Q: What does an ML model of the study of a defect (r2SCAN, against HSE06's band edges) give for a Ti monovacancy (V(Ti)) in MgTiO3 in Pnma (remark: further charges may be stable)?
A: The energy of formation of the defect with the Fermi energy at the gap centre, in the growth limit that favours it is 4.06 eV.

Q: What does ML-r2SCAN+rVV10 with HSE06 band edges give for As vacancy in MgInAsSe in R3m (in the growth that favours it most) (remark: further charges may be stable)?
A: The energy of defect formation with the Fermi level at the gap centre is 2.07 eV.

Task: estimate the ML model of the study of a defect (r2SCAN, against HSE06's band edges) result for F in an interstitial position (F(i)) in PtGaTaO6 in P42nm (remark: further charges may be stable).
Answer: energy of formation of the defect with the Fermi energy at the gap centre, in the growth limit that favours it 3.84 eV

Q: What does ML-r2SCAN+rVV10 with HSE06 band edges give for a N monovacancy (V(N)) in InGa2N3 in Cc (in the growth limit that most favours this defect) (remark: further charges may be stable)?
A: The energy of defect formation with the Fermi level at the gap centre is 0.83 eV.

Task: estimate the ML-r2SCAN with HSE06 band edges result for a Cu monovacancy (V(Cu)) in Cu2HgSiTe4 in Pmn21 (in the growth limit that most favours this defect) (remark: further charges may be stable).
Answer: energy of defect formation with the Fermi level at the gap centre -0.08 eV

Q: What does ML-r2SCAN+rVV10 with HSE06 band edges give for As substituting for S (As(S)) in CaMnSiS4 in C2/c (in the growth limit that most favours this defect) (remark: further charges may be stable)?
A: The energy of defect formation with the Fermi level at the gap centre is 1.26 eV.

Q: What does ML-r2SCAN+rVV10 with HSE06 band edges give for Ca on Hg's site in HgCd3Te4 in P-4m2 (in the growth that favours it most) (remark: further charges may be stable)?
A: The energy of defect formation with the Fermi level at the gap centre is 0.73 eV.

Task: estimate the ML-r2SCAN with HSE06 band edges result for Re substituting for Mo (Re(Mo)) in Ga2MoO6 in P42/mnm (in the growth limit that most favours this defect) (remark: further charges may be stable).
Answer: energy of defect formation with the Fermi level at the gap centre -0.61 eV

Task: estimate the ML-r2SCAN with HSE06 band edges result for interstitial O in BaHf7IrO16 in P1 (in the growth that favours it most) (remark: further charges may be stable).
Answer: energy of defect formation with the Fermi level at the gap centre 0.34 eV

Q: What does an ML model of the study of a defect (r2SCAN, against HSE06's band edges, with one trapped carrier's self-interaction removed) give for interstitial K in KAgSeO4 in P31c (remark: further charges may be stable)?
A: The energy of formation of the defect with the Fermi energy at the gap centre, in the growth limit that favours it is 0.87 eV.

Q: What does ML-r2SCAN with HSE06 band edges give for a Ba monovacancy (V(Ba)) in BaY2S4 in Pnma (in the growth limit that most favours this defect) (remark: further charges may be stable)?
A: The energy of defect formation with the Fermi level at the gap centre is 0.78 eV.

Task: estimate the ML-r2SCAN with HSE06 band edges result for antisite Co on the Se sublattice (Co(Se)) in MgCo2Se3 in Cc (in the growth limit that most favours this defect) (remark: further charges may be stable).
Answer: energy of defect formation with the Fermi level at the gap centre 3.05 eV